# Values estimated by a neural network for real and hypothetical materials (not simulated directly)

According to ML-r2SCAN+U, Mg3CoO4 (Pmn2_1, no. 31) has a net magnetic moment of 0.00 μB per atom.
At the ML-DFT-r2SCAN level, Al8CdHgAs8Se2 (Pc) shows a Debye temperature of the mean phonon frequency of 406 K.
At the ML-DFT-r2SCAN level, NdUAm2O8 (Pmmm, no. 47) (remark: 4f moments left out) shows a spin polarisation at Fermi level of 99 %.
According to ML-r2SCAN+U, Sr3Co2O6 (R-3c, no. 167) has a predicted least direct gap of 1.5 eV.
According to ML-r2SCAN+rVV10, EuAlS (P6_3/mmc, no. 194) has a colour CIELAB (L*) of 65.
According to ML-DFT-r2SCAN, FeCoAlBe (Pmmm, no. 47) has an interband ε2 (1.25 eV) of 30.
At the ML-r2SCAN shifted to the HSE06 gap level, BaIrC9F18 (C2/m, no. 12) shows a predicted onset above band gap of 0.41 eV.
At the ML-DFT-r2SCAN level, ZnMoTe4 (P2/c, no. 13) shows a predicted least direct gap slope with log volume of 1.1 eV.
At the ML-DFT-HSE06 level, MgHgTiO4 (Imma, no. 74) shows a predicted band gap with spin-orbit coupling of 3.0 eV.
At the ML-DFT-r2SCAN level, BiYCuAu (Amm2) shows a lowest plasmon of 13 eV.
According to ML-DFT-r2SCAN, Ti2ZrSi2 (P4/mbm) has a reflectance (633 nm) of 50 %.
At the ML-DFT-r2SCAN level, MnZnFeIr10Rh5 (R3m, no. 160) shows a reflectance (450 nm) of 69 %.